Surrogate-model predictions

Crystal, Method, Remark, Work of separation [J/m²]
P-62m Pt2Ge(11-21) on I4/mcm TiSb2(110), ML-estimated r2SCAN+rVV10, -, 2.39
LaCu2(10-11)/titanium(10-11) interface, ML-estimated r2SCAN+rVV10, -, 2.88
Fd-3m ZnRh2O4(110) on Pm-3m RbAu(110), ML-estimated r2SCAN+rVV10, -, 1.73
hafnium(10-11)/tungsten diphosphide (010) interface, ML-estimated r2SCAN+rVV10, -, 3.85
Li(110) on WB(110) (α-MoB structure), ML-estimated r2SCAN+rVV10, "this method has passed no lab check, and failed one on pairs that react", 2.47
Pm-3m NiAl(110) on Pnma PbBr2(001), ML-estimated r2SCAN+rVV10, this method failed a lab check: work of separation, 0.46
dititanium oxide (01-11)/scandium dodecaboride (111) interface, ML-estimated r2SCAN+rVV10, -, 6.18
palladium monotelluride (0001)/niobium disilicide (0001) interface, ML-estimated r2SCAN+rVV10, -, 3.12
zirconium monotelluride (10-11)/iron palladium (101) interface, ML-estimated r2SCAN+rVV10, -, 2.68
Ce(001) on MgTiO3(10−14) (ilmenite structure), ML-estimated r2SCAN+rVV10, this method failed a lab check: a work of adhesion's change between two substrates, 1.69
K2Pt(110)/AlGaN2(100) [wurtzite (11-20)] interface, ML-estimated r2SCAN+rVV10, -, 0.95
Fm-3m Cu(110) on Fm-3m Cs2PtCl6(111), ML-estimated r2SCAN+rVV10, this method failed a lab check: work of separation, 0.85
molybdenum phosphide (0001)/NdPdBi(100) interface, ML-estimated r2SCAN+rVV10, this method failed a lab check: work of separation, 2.77
cobalt aluminide (110) on top of vanadium carbide (001), ML-estimated r2SCAN+rVV10, "this method has passed no lab check, and failed one on pairs that react", 2.79
I-4 Ni3P(100) on C2/m TiO(201), ML-estimated r2SCAN+rVV10, -, 3.49
Fm-3m Cu(100) on Fd-3m YPt2(100), ML-estimated r2SCAN+rVV10, -, 2.94
technetium(0001)/Cu3Au(111) interface, ML-estimated r2SCAN+rVV10, -, 4.24
platinum(111)/thallium bismuth sulfide (10-11) interface, ML-estimated r2SCAN+rVV10, this method failed a lab check: work of separation, 1.5
Pm-3m Sc3InN(110) on P3121 GeO2(10-10), ML-estimated r2SCAN+rVV10, this method failed a lab check: work of separation, 3.98
copper(001) on top of platinum silicide (011), ML-estimated r2SCAN+rVV10, "this method has passed no lab check, and failed one on pairs that react", 2.88
hafnium(0001)/vanadium dihydride (110) interface, ML-estimated r2SCAN+rVV10, -, 3.5
aluminum(100)/gadolinium scandate (001) interface, ML-estimated r2SCAN+rVV10, this method failed a lab check: work of separation, 1.3
rubidium fluoride (100)/arsenic telluride (100) interface, ML-estimated r2SCAN+rVV10, -, 0.17
hafnium(0001) on top of beryllium aluminate (101), ML-estimated r2SCAN+rVV10, this method failed a lab check: a work of adhesion's change between two substrates, 2.28